Machine-learning estimates, not calculations

Compound; Method; Remark; Work of separation [J m⁻²]
Zr(0001) on top of sinoite-type Si2N2O(010); ML-estimated r2SCAN+rVV10; this method failed its lab check; 3.1
IrAs3(100) [Im-3] covered by Sr2Nb5O9(001) [P4/mmm]; ML-estimated r2SCAN+rVV10; this method failed a lab check: work of separation; 1.5